At the ML-r2SCAN level, Ta3Nb2Pt (space group P4/mmm) shows a plasma frequency of 5.31 eV.

According to ML-r2SCAN, CrNb2Te4 (space group C2/m) has a plasma frequency of 1.55 eV.

At the ML-r2SCAN level, ZrCu4Au (space group F-43m) shows a plasma frequency of 3.80 eV.

At the ML-r2SCAN level, V3CoRu2 (space group P4/mmm, no. 123) shows a plasma frequency of 4.02 eV.

At the ML-r2SCAN level, Zr3Ag2Al (space group P4/mmm) shows a plasma frequency of 3.91 eV.

At the ML-r2SCAN level, Zr5Mn2Bi3Sb3Pt5 (space group P4/mmm) shows a plasma frequency of 2.46 eV.

According to ML-r2SCAN, ScMn4Zn (space group F-43m, no. 216) has a plasma frequency of 2.15 eV.

At the ML-r2SCAN, from the Fermi surface level, Zn5SbS4 (space group P-421m, no. 113) shows a mean plasma frequency of 2.56 eV.

At the ML-r2SCAN level, Hf2Zr2N3 (space group C2/c, no. 15) shows a plasma energy in r2SCAN of 3.72 eV.

At the ML-r2SCAN level, HoFeCo (space group Imma, no. 74) shows a plasma frequency of 3.60 eV.

According to ML-r2SCAN, from the Fermi surface, Lu2Ga10Co5B3W3 (space group P2/m, no. 10) has a mean plasma frequency of 2.20 eV.

According to ML-r2SCAN, RuFeSn (space group P4/nmm, no. 129) has a plasma frequency of 3.52 eV.

According to ML-r2SCAN, Ba8Pt3Bi3 (space group R3) has a plasma frequency of 1.13 eV.

At the ML-r2SCAN level, Sr2Au3Cd5 (space group Ibam, no. 72) shows a plasma frequency of 4.19 eV.

At the ML-r2SCAN level, Ti3MoN4 (space group Pm-3m) shows a plasma energy in r2SCAN of 7.45 eV.

At the ML-r2SCAN level, Sr15Mg2Zn4 (space group R-3, no. 148) shows a plasma frequency of 1.53 eV.

At the ML-r2SCAN level, Sr12ZnGa2Pd6 (space group Cm, no. 8) shows a plasma frequency of 1.87 eV.

According to ML-r2SCAN, AgIn2Al3 (space group C2/m, no. 12) has a plasma frequency of 7.47 eV.

According to ML-r2SCAN, Y8Si2Ni3Rh3 (space group P63/mmc) has a plasma frequency of 1.86 eV.

According to ML-r2SCAN, Pt2CuGe (space group Fmmm) has a plasma frequency of 4.75 eV.

At the ML-r2SCAN, from the Fermi surface level, PCu3 (space group P63/mmc, no. 194) shows a mean plasma frequency of 4.63 eV.

At the ML-r2SCAN level, Co9P3S4 (space group P4mm, no. 99) shows a plasma frequency of 2.43 eV.

At the ML-r2SCAN level, SrIrSn2 (space group P21/m, no. 11) shows a plasma frequency of 3.88 eV.

At the ML-r2SCAN level, Ti3Zn3NiGe3Ir4Pt (space group F-43m) shows a plasma frequency of 2.60 eV.